Cs3MoO5 (Ibam) was studied in ML-r2SCAN+U, where its mh equals 9 m0.